Approximate values: calculated results with some random noise added.

We consider tin incorporated in the film on the silicon site surrounded by 7 titanium and 2 silicon atoms (site 7) in sample 4 of silicon contacted with amorphous Ti0.62Si0.38, for which the approximate r2SCAN (VASP, relaxed, spin orbit: False) energy change on segregation from the bulk is about 1.00 eV.
With exchange and correlation described by approximate HSE06 (VASP, unrelaxed), the energy change on segregation from the bulk for P for Si in plane 1 (site 3, with 4 Ti and 2 Si as neighbours) at a contact of amorphous Ti0.50Si0.50 on Si, sample 7 is about -1.12 eV.
If approximate HSE06 with spin–orbit coupling is used for the In_Si point defect in layer 1 of Si0.5Ge0.5/a-Ti0.62(Si,Ge)0.38 interface sample 3 (site 1, coordination environment: 3 Ti, 2 Ge, 1 Si), the resulting energy change on segregation from the bulk is about -1.2 eV.
For a system consisting of the in-film S-on-Si substitution with 2 Ti and 2 Si neighbours at the a-Ti0.50Si0.50-on-Si contact (site 1, wide sample 9), the approximate HSE06 (VASP, unrelaxed) energy change on segregation from the bulk is about -1.67 eV.
